These notes report only estimates from a machine-learned model of what the named methods would give, not calculations or measurements. Some random noise has been added.

Entry for a layer of Cu(001) on a substrate of ZrO2-terminated cubic perovskite-type BaZrO₃(001) with a sheet density of 4.5e14 Cl atoms per cm² sandwiched between them (remark: this method failed a lab check: a work of adhesion's change between two substrates): ML-predicted r2SCAN+rVV10 work of separation = about 0.5 J/m2.
Within ML-predicted r2SCAN+rVV10, the relaxed work of separation (cost per unit area of detaching the film, with the impurity on the more favourable face) for the Fe(110)/CuAl2-type Ni₂B(101) interface with B at 10.2 atoms per nm² (remark: this method has passed no lab check, and failed one on pairs that react) comes to 4.4 J/m2.
Applied to rutile-type SnO₂(110) coated with Cu(001), with a sheet density of 1.0e15 C atoms per cm² at the boundary (remark: this method failed a lab check: a work of adhesion's change between two substrates), ML-predicted r2SCAN+rVV10 gives the relaxed film-substrate work of separation as 0.4 J/m2.
In this work, the E$_{bind}$ (energy cost of separating the pair) for neutral defects for the $\mathrm{Nb_{i}}$–$\mathrm{N_{Si}}$ complex in diamond cubic silicon at the ML-predicted HSE06 hybrid DFT level is about 2.06 eV.
For rhombohedral oxyfluoride-type YOF(0001) coated with Au(111), with F at 0.29 monolayer coverage at the boundary (remark: not checked against measurements), the relaxed work of separation (cost per unit area of detaching the film, with the impurity on the more favourable face) expected from ML-predicted r2SCAN meta-GGA is 0.5 J/m2.
What does ML-predicted r2SCAN meta-GGA give for the dopant segregation energy (best interface site relative to the semiconductor interior, negative if the interface is preferred) of Se on a host lattice site in the interfacial region of Hf₃Ge₂/Si(100) (remark: an idealized interface)? about -2.4 eV.
Question: For the (Sr_Sn–Naᵢ) defect complex in α-tin monoxide, what is the binding energy (positive if they attract) (between neutral defects) in ML-predicted HSE06 hybrid DFT? Answer: 0.8 eV.
